Properties predicted by machine learning for known or invented materials (not simulated directly).

ML-r2SCAN+rVV10 gives R-3m RbTbS2(0001) on Cmc21 BaZnF4(110) (remark: this method failed a lab check) a work of interfacial separation of 0.63 J/m2.
ML-HSE06 hybrid DFT predicts that Ba on the Zn site in tetragonal BaZnSe2 [I-42d] (remark: further charges may be stable) has a (0/-1) level relative to the valence band maximum of 2.53 eV.
ML-r2SCAN+U predicts that Mo2H3W3O3F11 [P212121] has a valence-band hole effective mass of 18.2 m0.
ML-r2SCAN meta-GGA predicts that Te in dilute solid solution in cubic palladium [Fm-3m] has a solution energy referenced to the solute's elemental chemical potential of -0.84 eV.
ML-r2SCAN meta-GGA gives Au in dilute solid solution in cubic niobium [Im-3m] a solution energy referenced to the solute's elemental chemical potential of -0.66 eV.
ML-r2SCAN meta-GGA predicts that CaAuAlO4 [Aem2] has a B0 of 118 GPa.
ML-r2SCAN meta-GGA gives rhombohedral Li6US6 [R-3m] a valence-band hole effective mass of 1.70 m0.
ML-r2SCAN meta-GGA predicts that Ca2Y4SiPd13 [C2/m] has an E_f of -0.83 eV atom⁻¹.
ML-HSE06 + SOC predicts that the InxGa1−xSb (x = 0.0625)/AlAs1−xSbx (x = 0.375) heterojunction grown on InP(001) (remark: this method failed a lab check) has a conduction band offset ΔEc (positive if lower in In0.0625Ga0.9375Sb) of -0.06 eV.
ML-HSE06 with spin-orbit coupling where it matters, averaged at 300 K, over all directions gives Na2SrTe2 [P21] a HSE06 mean hole effective mass mh* of 0.99 m0.
ML-r2SCAN meta-GGA gives TiZrOx glass (Ti:Zr = 81:19) (remark: a learned potential made the glass) a static k value of 30.4.
ML-r2SCAN+rVV10 predicts that TmIn3(110) grown on Si2N2O(100) (remark: this method failed a lab check) has a work of interfacial separation of 2.67 J/m2.